| Crystal | Symmetry | Case | Theory | Remark | Result |
|---|---|---|---|---|---|
| Er₃Si₅/diamond(110) metal-semiconductor junction | - | - | ML-r2SCAN | - | γ_int 3.6 J/m2 |
| TaGeBi | P4/nmm | - | ML-r2SCAN | - | shear modulus 51 GPa |
| Ba in Al at 750 K | - | - | ML-r2SCAN | - | grain boundary segregation free energy -2.2 eV |
| AgZnSiO₂(BO₃) | I4̄ | - | ML-r2SCAN | - | κL (avg., isotopically pure, 300 K, r2SCAN-BTE) 2.8 W/(m K) |
| NiGa3O3 | P321 | - | ML-r2SCAN | - | estimated band gap 0.0 eV |
| Ni₅Ir₂ | C2/m | (311̄) surface | ML-r2SCAN | - | workfunction 5.1 eV |
| non-crystalline 51BaO–49ZrO₂ (mol%) | - | - | ML-r²SCAN+rVV10 | a learned potential made the glass | mass density 5.3 g/cc |
| CuTiMnF₆ | Pc | - | ML-HSE06 | - | estimated band gap 2.2 eV |
| NaCr₅Si₈O₂₄ | C2 | - | ML-r²SCAN+U+rVV10 | - | B0 119 GPa |
| YLu₂TaO₇ | C2/c | - | ML-r2SCAN | - | E_f -3.7 eV per atom |
| Lu₄O₄Se₃ | Amm2 | - | ML-r2SCAN | - | ion-clamped dielectric constant 8 |
| Nb₄GaAs₃ | P6₃/mmc | (112̄0) surface | ML-PBEsol | - | workfunction 4.1 eV |
| Zr₃V₂₁C₄N₁₂ | P6/mmm | - | ML-r2SCAN | - | B0 269 GPa |
| Al₃Fe₂Cu₅Si₁₀O₂₀ | Cmc2₁ | - | ML-r²SCAN+rVV10 | - | E_f -2.3 eV per atom |
| SrTiO3/Ba0.5Sr0.5TiO3 on SrSnO3(001) | - | - | an ML model of a dielectric-dependent hybrid with spin–orbit coupling | this method failed a lab check | valence band offset (SrTiO₃ relative to Ba₀.₅Sr₀.₅TiO₃) 0.0 eV |
| crystalline Ru3WN4 on amorphous Al2O3 with 2 O/nm² between them | - | - | ML-r2SCAN | a learned potential made the glass | W_sep (unrelaxed) 2.2 J/m2 |
| amorphous Zn63Si37 oxynitride with 6% N | - | - | ML-r²SCAN+rVV10 | a learned potential made the glass | Young's modulus of elasticity 86 GPa |
| CaNiAg2 | C2/m | - | ML-r²SCAN+rVV10 | - | shear modulus 28 GPa |
| Ga₀.₅In₀.₅As/Al₀.₇₅In₀.₂₅As heterostructure grown on InP(110) | - | - | ML-HSE06 with spin–orbit coupling | this method failed a lab check | conduction band offset (In₀.₂₅Al₀.₇₅As relative to In₀.₅Ga₀.₅As) 0.8 eV |
| amorphous S81Sc19 oxynitride with 19% N | - | - | ML-r2SCAN | a learned potential made the glass | formation energy per atom -2.1 eV per atom |
| ZrW₂/InAlP₂(110) metal-semiconductor junction | - | - | ML-r²SCAN with HSE06 band edges | this method failed a lab check | barrier height ΦBn 0.9 eV |
| Ga₁₀Si₂O₁₉ | Cmc2₁ | - | ML-HSE06 | - | estimated band gap 4.2 eV |
| amorphous Mo82Mg10Sr8 oxynitride with 75% N | - | - | ML-r²SCAN with HSE06's shift | a learned potential made the glass; this method failed a lab check | estimated Tauc optical gap 2.8 eV |
| single-layer MoSe₂ supported on NiSi₂(110) | - | - | ML-r²SCAN+rVV10 with HSE06 band edges | this method failed a lab check | barrier height ΦBn 1.0 eV |
| KAgTiSe₃ | Cmcm | - | ML-r2SCAN | - | conduction-band effective mass 0.9 m0 |
| IrSi on AlGaN2(10-10) | - | - | ML-r2SCAN | - | γ_int 1.7 J/m2 |
| CuRh2 | P-3m1 | - | ML-r2SCAN | - | estimated band gap 0.0 eV |
| Fm-3m Ni(110) on P-6m2 WN(10-12) | - | - | ML-r²SCAN+rVV10 | this method failed a lab check | ideal work of separation 5.1 J/m2 |
| non-crystalline Mg₀.₇₂Si₀.₂₂Ta₀.₀₆O₁.₁₅₉N₀.₁₀₁ | - | - | ML-HSE06 | a learned potential made the glass | estimated electronic band gap taking tail states into account 4.4 eV |
| Ta₆SnAuS₂ | Pmn2₁ | - | ML-r2SCAN | without LO-TO splitting | top zone-centre optical mode 357 cm-1 |
| Rh₂BiSb | P6̄m2 | (101̄2) surface | ML-r²SCAN+rVV10 | - | surface energy σ 1.3 J/m2 |
| Mg₂HfAu₃ | P4/mmm | (103) surface | ML-PBEsol | - | surface energy σ 1.2 J/m2 |